# Approximate values from a learned model for materials that may not exist

With ML-r2SCAN+rVV10 and r2SCAN, we obtain for Y2Ag2Te3Se (space group Cm, No. 8) a maximum energy harvesting figure of merit of 0.98 GPa.
Calculations on Ba2ZnSe2F2 (space group P-4m2, No. 115) with ML-r²SCAN yield a maximum energy harvesting figure of merit of 0.00 GPa.
Calculations on FeSi4Sn3P8 (space group Pc, No. 7) with ML-r2SCAN+rVV10 and r2SCAN yield a maximum energy harvesting figure of merit of 0.32 GPa.
Calculations on BaSiB2Se6 (space group P1, No. 1) with ML-r²SCAN yield a maximum energy harvesting figure of merit of 2.74 GPa.
Calculations on Ga5C3N (space group P63mc, No. 186) with ML-r²SCAN yield a maximum energy harvesting figure of merit of 0.62 GPa.
With ML-r2SCAN and HSE06, we obtain for La4MnOSe6 (space group P63mc, No. 186) a maximum energy harvesting figure of merit of 1.36 GPa.
With ML-r²SCAN, we obtain for ZnTlGaSeS3 (space group P1) a maximum energy harvesting figure of merit of 1.18 GPa.
Calculations on uranium tungsten oxide (UW3O12) (space group Cm, No. 8) with ML-r²SCAN yield a maximum energy harvesting figure of merit of 2.10 GPa.